Machine-learning estimates, not calculations

ML-estimated r2SCAN+rVV10 gives a LiC(011) (Immm)/Ba₂HfS₄(001) (I4/mmm) junction a W_sep of 0.48 J m⁻².
ML-estimated r2SCAN+rVV10 predicts that Pm-3m Ba3SnO(110) on Fm-3m HfC(100) has a W_sep of 0.75 J m⁻².
ML-estimated r2SCAN+rVV10 gives a HfTe₃(001) (P2₁/m)/NbP(001) (I4₁md) junction a W_sep of 2.52 J m⁻².
ML-estimated r2SCAN+rVV10 gives Fm-3m TiN(100) on Fm-3m LaSb(100) a W_sep of 0.91 J m⁻².
ML-estimated r2SCAN+rVV10 gives a WSi₂(110) (I4/mmm)/InSe(0001) (P6̄m2) junction (remark: this method failed a lab check: work of separation) a W_sep of 0.66 J m⁻².
ML-estimated r2SCAN+rVV10 predicts that Pm-3m FeRh(110) on Pnma BaCu2Se2(101) (remark: this method failed a lab check: work of separation) has a W_sep of 1.93 J m⁻².
ML-estimated r2SCAN+rVV10 gives the Zr(0001)/Ta-terminated ε-TaN-type TaN(0001) interface (remark: this method has passed no lab check, and failed one on pairs that react) a W_sep of 4.74 J m⁻².
ML-estimated r2SCAN+rVV10 predicts that a V₃Sb(100) (Pm3̄n)/Ca₃PN(110) (Pm3̄m) junction (remark: this method failed a lab check: work of separation) has a W_sep of 2.09 J m⁻².
ML-estimated r2SCAN+rVV10 predicts that an InAs(100) (F4̄3m)/GaN(100) (F4̄3m) junction has a W_sep of 2.79 J m⁻².
ML-estimated r2SCAN+rVV10 predicts that a Nd(0001) (P6₃/mmc)/LaRh₂(100) (Fd3̄m) junction has a W_sep of 2.91 J m⁻².
ML-estimated r2SCAN+rVV10 predicts that a Sn(100) (I4₁/amd)/CdF₂(111) (Fm3̄m) junction (remark: this method failed a lab check: work of separation) has a W_sep of 0.46 J m⁻².
ML-estimated r2SCAN+rVV10 gives the Ce(001)/YVO₄(110) interface (remark: this method failed a lab check: a work of adhesion's change between two substrates) a W_sep of 1.71 J m⁻².
ML-estimated r2SCAN+rVV10 predicts that Fm-3m PmPo(100) on Immm V3B4(110) has a W_sep of 2.11 J m⁻².
ML-estimated r2SCAN+rVV10 predicts that a PdCoO₂(0001) (R3̄m)/GaSb(111)B (F4̄3m) junction (remark: this method failed a lab check: work of separation) has a W_sep of 3.52 J m⁻².
ML-estimated r2SCAN+rVV10 predicts that a RuB₂(110) (Pmmn)/ZnSnO₃(112̄0) (R3c) junction (remark: this method failed a lab check: work of separation) has a W_sep of 2.41 J m⁻².
ML-estimated r2SCAN+rVV10 gives a TlInS₂(101̄2) (P6₃/mmc)/Na₂S(111) (Fm3̄m) junction a W_sep of 0.35 J m⁻².
ML-estimated r2SCAN+rVV10 predicts that an YSi(111) (Cmcm)/CuBS₂(110) (I4̄2d) junction (remark: this method failed a lab check: work of separation) has a W_sep of 1.43 J m⁻².
ML-estimated r2SCAN+rVV10 predicts that R-3m RbNdO2(0001) on P63mc ZnS(10-10) [4H polytype] has a W_sep of 0.46 J m⁻².
ML-estimated r2SCAN+rVV10 predicts that a LaZn(100) (Pm3̄m)/Pd₄Se(110) (P4̄2₁c) junction has a W_sep of 4.06 J m⁻².
ML-estimated r2SCAN+rVV10 gives a Co₂Si(100) (Pnma)/As₂Te₃(201) (C2/m) junction (remark: this method failed a lab check: work of separation) a W_sep of 2.72 J m⁻².
ML-estimated r2SCAN+rVV10 gives Fm-3m YB12(110) on I4/m Ti5Te4(100) a W_sep of 1.19 J m⁻².
ML-estimated r2SCAN+rVV10 predicts that a SiO₂(101) (I4̄2d)/BaGeF₆(112̄0) (R3̄m) junction has a W_sep of 1.05 J m⁻².
ML-estimated r2SCAN+rVV10 predicts that a Mo(111) (Im3̄m)/LaRh(010) (Cmcm) junction has a W_sep of 2.74 J m⁻².
ML-estimated r2SCAN+rVV10 predicts that the Ru(0001)/polar orthorhombic hafnia-type HfO₂(100) interface (remark: this method failed a lab check: a work of adhesion's change between two substrates) has a W_sep of 1.55 J m⁻².